crystal	symmetry	theory	remark	highest optical phonon frequency at Γ [cm⁻¹]
LiKF<sub>2</sub>	C2/c	ML-DFT (r2SCAN)	without LO-TO splitting	583
Cs<sub>2</sub>NaN<sub>3</sub>H<sub>6</sub>	P4<sub>2</sub>/m	ML-DFT (r2SCAN)	without LO-TO splitting	3456
ZrMn<sub>2</sub>Si<sub>4</sub>O<sub>12</sub>	P4/nbm	ML-r2SCAN+U	without LO-TO splitting	1122
W<sub>2</sub>Rb<sub>3</sub>O<sub>7</sub>Cl	P6<sub>3</sub>/mmc	ML-DFT (r2SCAN)	without LO-TO splitting	997
BaCa2Se3	Immm	ML-r2SCAN+rVV10	without LO-TO splitting	209
CsAs	P2<sub>1</sub>2<sub>1</sub>2<sub>1</sub>	ML-r2SCAN+rVV10	without LO-TO splitting	209
ScYGe<sub>2</sub>O<sub>7</sub>	C2	ML-r2SCANh	without LO-TO splitting	881
Mn<sub>6</sub>Ti<sub>7</sub>Sr<sub>3</sub>O<sub>26</sub>	I4/mmm	ML-r2SCAN+U	without LO-TO splitting	830
ScFe<sub>2</sub>LaO<sub>6</sub>	R3	ML-r2SCAN+U	without LO-TO splitting	666
La2YScSe6	P21/c	ML-r2SCAN+rVV10	without LO-TO splitting	254
Hf3Mg2ZnCuS2O6	P63mc	ML-DFT (r2SCAN)	without LO-TO splitting	676
Sn<sub>4</sub>InNa<sub>2</sub>K<sub>4</sub>As<sub>7</sub>	P6<sub>3</sub>/mmc	ML-r2SCAN+rVV10	without LO-TO splitting	246